Compound; Theory; Specific interface energy γi [J m-2]
Eu contact on 3C-SiC(100); ML-r²SCAN; 1.0
VIr contact on diamond(110); ML-r²SCAN; 4.0
ZrAs contact on AlGaSb2(001); ML-r²SCAN; 0.8
NbRh3 on Si(110); ML-r²SCAN; -0.9
CaBi2 on Ge(111); ML-r²SCAN; 0.0
ScRh3 contact on AlGaAs2(001); ML-r²SCAN; 0.0
WGe2 contact on InAs(100); ML-r²SCAN; 1.3
Ti4P3 on GaN(10-10); ML-r²SCAN; 1.0
Rh2Si contact on c-BN(001); ML-r²SCAN; 4.3
ReB2 contact on Ga2AsP(001); ML-r²SCAN; 2.7
VH2 contact on CdTe(110); ML-r²SCAN; 1.2
Gd3Si5 contact on CdS(000-1); ML-r²SCAN; -1.3
ZrZn2 contact on Cd2SeTe(110); ML-r²SCAN; 0.3
Nb3Ge contact on InAlP2(001); ML-r²SCAN; 0.1
ScB2 on AlP(001); ML-r²SCAN; 1.1
PdSn4 contact on CdS(0001); ML-r²SCAN; 0.4
RuB2 contact on SiGe(110); ML-r²SCAN; 1.1
LaZn4 on 4H-SiC(0001); ML-r²SCAN; 1.7
NiP contact on InAlAs2(110); ML-r²SCAN; 1.1
TiIr3 contact on F-terminated diamond(111); ML-r²SCAN; -3.0
Ti3Rh5 contact on Si(100), with segregated Bi; ML-r²SCAN; 0.4
TaNi2Ga contact on Ge(110); ML-r²SCAN; 0.8
IrGe on AlGaN2(000-1); ML-r²SCAN; 2.0
FeAl on AlP(110); ML-r²SCAN; 1.1